Calculated results with some random noise added

2H-MoS2, Se on the S site next to Re on the Mo site
functional: approximate HSE06 hybrid DFT
remark: the donor level of Re_Mo is probably too deep
binding energy (positive if they attract) (Fermi level at the valence band's top): 0.09 eV

Cu2O (Pn-3m), Na on Cu's site next to Zn on Cu's site
functional: approximate HSE06 hybrid DFT
binding energy (positive if they attract) (between neutral defects): 0.16 eV

zinc-blende SiGe, silicon–germanium divacancy, ordered arrangement of the alloy atoms
functional: approximate HSE06 hybrid DFT
remark: v_Ge–v_Si(0) can rearrange into a lower defect; v_Ge–v_Si can rearrange into a lower defect; v_Ge(0) can rearrange into a lower defect
binding energy (positive if they attract) (between neutral defects): 1.56 eV

ferroelectric orthorhombic HfO2, native O interstitial next to F on the O site
functional: approximate HSE06 hybrid DFT
remark: the host may rearrange around F_O–O_i(+2)
binding energy (positive if they attract) (F_O(+1) + O_i(+1) → F_O–O_i(+2)): 0.26 eV

rhombohedral LaAlO3 (R-3c), oxygen–aluminum divacancy
functional: approximate HSE06 hybrid DFT
binding energy (positive if they attract) (v_Al(-3) + v_O(+1) → v_Al–v_O(-2)): 1.14 eV

hexagonal GaN, Cd on the Ga site next to Ca on the Ga site
functional: approximate HSE06 hybrid DFT
binding energy (positive if they attract) (Ca_Ga(+1) + Cd_Ga(0) → Ca_Ga–Cd_Ga(+1)): 0.37 eV

β-Ga2O3, H in an interstitial position next to F on the O site
functional: approximate HSE06 hybrid DFT
binding energy (positive if they attract) (F_O(+1) + H_i(+1) → F_O–H_i(+2)): 0.13 eV

monoclinic HfZrO4 (Pc), W on the Hf site next to La on the Hf site, ordered arrangement of the alloy atoms
functional: approximate HSE06 hybrid DFT
binding energy (positive if they attract) (La_Hf(-1) + W_Hf(-1) → La_Hf–W_Hf(-2)): -0.08 eV

beta-Si3N4 (P63/m), N vacancy next to Ge on the Si site
functional: approximate HSE06 hybrid DFT
binding energy (positive if they attract) (Ge_Si(-2) + v_N(-1) → Ge_Si–v_N(-3)): 1.16 eV

4H-SiC (P63mc), N in an interstitial position next to O on the C site
functional: approximate HSE06 hybrid DFT
remark: O_C–N_i(0) can rearrange into a lower defect; O_C–N_i can rearrange into a lower defect; N_i can rearrange into a lower defect
binding energy (positive if they attract) (O_C(+1) + N_i(-1) → O_C–N_i(0)): 2.71 eV

monoclinic InGaZnO4 (P2/m), O vacancy next to Hf on the In site, ordered arrangement of the alloy atoms
functional: approximate HSE06 hybrid DFT
binding energy (positive if they attract) (Hf_In(+1) + v_O(+2) → Hf_In–v_O(+3)): -0.12 eV

w-AlN, H in an interstitial position next to Hf on the Al site
functional: approximate HSE06 hybrid DFT
binding energy (positive if they attract) (Fermi level at the valence band's top): -0.49 eV

hexagonal La2O3 (P-3m1), vacancy of La next to interstitial H
functional: approximate HSE06 hybrid DFT
remark: the host may rearrange around v_La–H_i(0); the host may rearrange around v_La(-1)
binding energy (positive if they attract) (v_La(-1) + H_i(+1) → v_La–H_i(0)): 1.84 eV

alpha-Al2O3 (R-3c), H in an interstitial position next to N on the O site
functional: approximate HSE06 hybrid DFT
binding energy (positive if they attract) (between neutral defects): 5.45 eV

cubic MgO (Fm-3m), H in an interstitial position next to a Mg vacancy
functional: approximate HSE06 hybrid DFT
binding energy (positive if they attract) (v_Mg(-1) + H_i(+1) → v_Mg–H_i(0)): 2.17 eV

cubic Sc2O3 (Ia-3), F on O's site next to Si on Sc's site
functional: approximate HSE06 hybrid DFT
binding energy (positive if they attract) (F_O(+1) + Si_Sc(+1) → F_O–Si_Sc(+2)): 0.13 eV